Surrogate-model predictions

TiGa<sub>3</sub> (001) (I4/mmm) on top of RbLaO<sub>2</sub> (10-14) (R-3m) by ML-r2SCAN+rVV10 (remark: this method failed a lab check: work of separation) → work of separation 1.26 J m-2
Hf<sub>3</sub>Ge<sub>2</sub> (100) (P4/mbm) on top of TiB<sub>2</sub> (0001) (P6/mmm) by ML-r2SCAN+rVV10 → work of separation 4.78 J m-2